Formula	Space group	Theory	Maximum plasma energy ħω_p [eV]
SnPt$_{5}$Au$_{7}$	R$\bar{3}$m	ML-r2SCAN meta-GGA	5.5
Ni$_{2}$C$_{5}$Pt	I4/mmm	ML-r2SCAN meta-GGA	4.4
Ba$_{2}$TiPt	P4/mmm	ML-r2SCAN meta-GGA	2.7
PdMnO$_{2}$	R$\bar{3}$m	ML-r2SCAN meta-GGA	4.6
YMnCu2	P4/mmm	ML-r2SCAN meta-GGA	4.6
Pd$_{2}$Pt$_{2}$Au	Immm	ML-r2SCAN meta-GGA	5.6
Zr2AgSi	P4/n	ML-r2SCAN meta-GGA	3.0
WPt$_{3}$I$_{12}$	P4/mmm	ML-r2SCAN meta-GGA	1.9
USc$_{2}$	Cmmm	ML-r²SCAN+rVV10	2.7
Zn$_{3}$Cr$_{8}$Ge	P4/mbm	ML-r2SCAN meta-GGA	2.2
CaCu5Zn2	Immm	ML-r2SCAN meta-GGA	6.8
La$_{5}$Ru$_{2}$Ag	I4/mcm	ML-r2SCAN meta-GGA	2.5
Co$_{3}$Pt$_{7}$	C2/m	ML-r2SCAN meta-GGA	5.0
NaLi2Mg9	Cmc21	ML-r²SCAN+rVV10	5.1
HfMoRu$_{10}$W$_{8}$	I4/mmm	ML-r2SCAN meta-GGA	6.2
Zn20Fe2Co3Si5	Pmma	ML-r2SCAN meta-GGA	3.1